* interface between CuPd(110) and MgGa$_2$O$_4$(001): ML-r²SCAN+rVV10 (remark: this method failed a lab check) Young's contact angle 117 °
* NiAl(110) on CoSi2(111) (fluorite structure): ML-r²SCAN+rVV10 (remark: this method failed a lab check) Young's contact angle 58 °
* interface between Mg(0001) and Ca-terminated CaSnO$_3$(010): ML-r²SCAN+rVV10 (remark: this method failed a lab check) Young's contact angle 65 °
* interface between Cu(111) and rutile-structured TiO$_2$(101): ML-r²SCAN+rVV10 (remark: this method failed a lab check) Young's contact angle 117 °
* Co(0001) on VN(110) (rock salt structure): ML-r²SCAN+rVV10 (remark: this method failed a lab check) Young's contact angle 66 °
* interface between Mg(0001) and WO$_3$(001): ML-r²SCAN+rVV10 (remark: this method failed a lab check) Young's contact angle 13 °
* Hf(0001) on Ti-ended Ti5Si3(0001) (Mn5Si3 structure): ML-r²SCAN+rVV10 (remark: this method failed a lab check) Young's contact angle 50 °
* interface between W(110) and Pd-terminated PdCoO$_2$(0001): ML-r²SCAN+rVV10 (remark: this method failed a lab check) Young's contact angle 56 °